Machine-learning estimates, not calculations

Within surrogate HSE06, the $\mathrm{Se_{O}}$-$\mathrm{Si_{Hf}}$ associate in monoclinic HfO$_2$ (P2$_1$/c, #14) is found to have a pairing energy (($\mathrm{Se_{O}}$–$\mathrm{Si_{Hf}}$)[-2] from $\mathrm{Se_{O}}$[0] + $\mathrm{Si_{Hf}}$[-2], positive if bound) of 1.21 eV.
Within ML-predicted HSE06, the $\mathrm{In_{Ga}}$-$\mathrm{Mn_{i}}$ associate in monoclinic Ga$_2$O$_3$ is found to have a pairing energy (($\mathrm{In_{Ga}}$–$\mathrm{Mn_{i}}$)[+3] from $\mathrm{In_{Ga}}$[0] + $\mathrm{Mn_{i}}$[+3], positive if bound) of -0.09 eV.
As migration by the vacancy mechanism in Al2O3 (R-3c) (corundum, on O's site, paired with a vacancy of O, charge +1) was studied in estimated r²SCAN, where its migration barrier equals 2.89 eV.
Within ML-estimated HSE06, the $\mathrm{Mo_{In}}$-$\mathrm{S_{O}}$ associate in c-In$_2$O$_3$ is found to have a pairing energy (($\mathrm{Mo_{In}}$–$\mathrm{S_{O}}$)[+7] from $\mathrm{Mo_{In}}$[+3] + $\mathrm{S_{O}}$[+4], positive if bound) of -3.21 eV.
Within ML-estimated HSE06, the $\mathrm{Al_{Si}}$-$\mathrm{Re_{Si}}$ associate in diamond cubic Si (Fd$\bar{3}$m, #227) is found to have a pairing energy (($\mathrm{Al_{Si}}$–$\mathrm{Re_{Si}}$)[0] from $\mathrm{Al_{Si}}$[-1] + $\mathrm{Re_{Si}}$[+1], positive if bound) of 0.84 eV.
Within surrogate HSE06, Cd on In's site next to a vacancy of Ga in CuAu-I ordered InGaAs2 (P-4m2) (an ordered alloy) (remark: shallow levels aren't counted) is found to have a triple acceptor level (-3/-2) above E$_v$ of 0.63 eV.
Within ML-predicted HSE06, the $\mathrm{Ge_{Al}}$-$\mathrm{Re_{Al}}$ associate in rhombohedral LaAlO$_3$ (remark: shallow levels aren't counted) is found to have a triple donor level (+2/+3) above E$_v$ of 2.93 eV.
Within estimated HSE06, the $\mathrm{F_{C}}$-$\mathrm{O_{C}}$ associate in 4H-SiC is found to have a pairing energy (($\mathrm{F_{C}}$–$\mathrm{O_{C}}$)[+2] from $\mathrm{F_{C}}$[+1] + $\mathrm{O_{C}}$[+1], positive if bound) of 0.57 eV.
Within surrogate HSE06, the $\mathrm{C_{Ga}}$-$\mathrm{Fe_{i}}$ associate in wurtzite GaN (P6$_3$mc, #186) is found to have a pairing energy (Fermi energy at the conduction band edge, positive if bound) of 1.57 eV.
Within surrogate HSE06, the $\mathrm{Re_{Zr}}$-$\mathrm{Y_{Hf}}$ associate in HfZrO$_4$ (Pc, #7) (modeled as an ordered alloy) is found to have a pairing energy (($\mathrm{Re_{Zr}}$–$\mathrm{Y_{Hf}}$)[-1] from $\mathrm{Re_{Zr}}$[0] + $\mathrm{Y_{Hf}}$[-1], positive if bound) of 0.1 eV.
The $\mathrm{Cl_{O}}$-$\mathrm{Cu_{Zr}}$ associate in baddeleyite (ZrO$_2$) was studied in ML-predicted HSE06, where its pairing energy (($\mathrm{Cl_{O}}$–$\mathrm{Cu_{Zr}}$)[-2] from $\mathrm{Cl_{O}}$[+1] + $\mathrm{Cu_{Zr}}$[-3], positive if bound) equals 2.22 eV.
Pt migration by the interstitial mechanism in GaP (F-43m) (zinc-blende, charge 0) was studied in surrogate r²SCAN, where its migration barrier equals 0.65 eV.
The $\mathrm{Sr_{B}}$-$\mathrm{F_{i}}$ associate in zinc-blende BN was studied in surrogate HSE06, where its pairing energy (($\mathrm{Sr_{B}}$–$\mathrm{F_{i}}$)[+2] from $\mathrm{Sr_{B}}$[+1] + $\mathrm{F_{i}}$[+1], positive if bound) equals 1.54 eV.
Within surrogate HSE06, Li on Si's site next to Sr on Si's site in β-Si3N4 (P63/m) is found to have a pairing energy (neutral pair from neutral constituents, positive if bound) of 2.89 eV.
Within surrogate HSE06, the $\mathrm{Ge_{Si}}$-$\mathrm{Zn_{Si}}$ associate in alpha-quartz SiO$_2$ is found to have a pairing energy (($\mathrm{Ge_{Si}}$–$\mathrm{Zn_{Si}}$)[0] from $\mathrm{Ge_{Si}}$[0] + $\mathrm{Zn_{Si}}$[0], positive if bound) of 0.26 eV.
Within ML-estimated HSE06, the $\mathrm{Sn_{Ge}}$-$\mathrm{Zn_{Ge}}$ associate in alpha-quartz GeO$_2$ is found to have a pairing energy (Fermi level at the host's own trapped hole's level, positive if bound) of 0.28 eV.